ML-HSE06 + spin-orbit coupling predicts that Zn0.9375Mg0.0625S0.0625Se0.9375/In0.875Ga0.125P on GaAs0.8125P0.1875(001) (remark: this method failed a lab check) has a hole barrier from the first layer into the second of -0.61 eV.
ML-HSE06 + spin-orbit coupling gives MgS0.125Se0.875/In0.875Al0.125P on InP(001) (remark: this method failed a lab check) a hole barrier from the first layer into the second of -1.35 eV.
ML-HSE06 + spin-orbit coupling gives the interface of Al0.9375Ga0.0625As0.125P0.875 with In0.625Al0.25Ga0.125As0.25P0.75, coherently strained to (001)-oriented In0.5Ga0.5P (remark: this method failed a lab check) a hole barrier from the first layer into the second of -0.40 eV.
ML-HSE06 + spin-orbit coupling predicts that the interface of Ga0.25Al0.75P with Ga0.875Al0.125As, coherently strained to (110)-oriented GaAs (remark: this method failed a lab check) has a hole barrier from the first layer into the second of -0.71 eV.